At the ML-r²SCANh level, Ca₂I₃Br₃ (space group Fm3̄) (remark: without LO-TO splitting) shows a highest zone-center phonon of 226 cm⁻¹. According to ML-DFT (r2SCAN), MnCoMoRu (space group Pmm2) (remark: without LO-TO splitting) has a highest zone-center phonon of 259 cm⁻¹. According to ML-DFT (r2SCAN), MgCu₂SiSe₃O (space group Cm) (remark: without LO-TO splitting) has a highest zone-center phonon of 719 cm⁻¹. According to ML-DFT (r2SCAN), Al₂SrTeO₆ (space group C2/c) (remark: without LO-TO splitting) has a highest zone-center phonon of 886 cm⁻¹. According to ML-r²SCAN+rVV10, Fe4Nb2O9 (space group Cc) (remark: without LO-TO splitting) has a highest zone-center phonon of 773 cm⁻¹. According to ML-DFT (r2SCAN), Ni₂Ir (space group Immm) (remark: without LO-TO splitting) has a highest zone-center phonon of 253 cm⁻¹. According to ML-DFT (r2SCAN), Mn₃Zr₁₀B₁₂ (space group Pmmn) (remark: without LO-TO splitting) has a highest zone-center phonon of 747 cm⁻¹. At the ML-r²SCAN+rVV10 level, niobium trisulfide (space group P2₁/m) (remark: without LO-TO splitting) shows a highest zone-center phonon of 524 cm⁻¹. According to ML-r²SCAN+U, perovskite CoNaF₃ (remark: without LO-TO splitting) has a highest zone-center phonon of 502 cm⁻¹. According to ML-r²SCAN+U, Cu₂V₄MnO₁₃ (space group I4̄2m) (remark: without LO-TO splitting) has a highest zone-center phonon of 951 cm⁻¹. At the ML-DFT (r2SCAN) level, SrI₃O₈ (space group P4₂/m) (remark: without LO-TO splitting) shows a highest zone-center phonon of 796 cm⁻¹. According to ML-r²SCAN+U, GaMnBi₂O₆ (space group P2₁/c) (remark: without LO-TO splitting) has a highest zone-center phonon of 633 cm⁻¹. At the ML-r²SCAN+rVV10 level, cesium carbonate (space group C2/m) (remark: without LO-TO splitting) shows a highest zone-center phonon of 1466 cm⁻¹. According to ML-r²SCAN+rVV10, WTa₃Se₈ (space group Pm3̄m) (remark: without LO-TO splitting) has a highest zone-center phonon of 260 cm⁻¹. According to ML-DFT (r2SCAN), Cr5Ge3 (space group I4/mcm) (remark: without LO-TO splitting) has a highest zone-center phonon of 301 cm⁻¹. At the ML-DFT (r2SCAN) level, ZrRhCuS₄ (space group P4₁22) (remark: without LO-TO splitting) shows a highest zone-center phonon of 390 cm⁻¹. According to ML-DFT (r2SCAN), CdLu2O4 (space group Cmcm) (remark: without LO-TO splitting) has a highest zone-center phonon of 620 cm⁻¹. At the ML-r²SCAN+rVV10 level, Rh₈H₄CuN₄RuS₄ (space group P4₂/mmc) (remark: without LO-TO splitting) shows a highest zone-center phonon of 1697 cm⁻¹. At the ML-DFT (r2SCAN) level, Ga₄PtCs₆S₁₀ (space group Cc) (remark: without LO-TO splitting) shows a highest zone-center phonon of 411 cm⁻¹. At the ML-DFT (r2SCAN) level, Li5Hf2Zr3Nb5O25 (space group Cmc21) (remark: without LO-TO splitting) shows a highest zone-center phonon of 899 cm⁻¹. According to ML-DFT (r2SCAN), strontium hafnium sulfide (space group Pmc2₁) (remark: without LO-TO splitting) has a highest zone-center phonon of 403 cm⁻¹. At the ML-r²SCAN0 level, Al₃GaTe₆ (space group Pm) (remark: without LO-TO splitting) shows a highest zone-center phonon of 375 cm⁻¹. At the ML-HSEsol level, CsSrBrCl4 (space group Pnma) (remark: without LO-TO splitting) shows a highest zone-center phonon of 277 cm⁻¹. At the ML-r²SCAN+U level, NiLu₂O₄ (space group P2₁/c) (remark: without LO-TO splitting) shows a highest zone-center phonon of 664 cm⁻¹.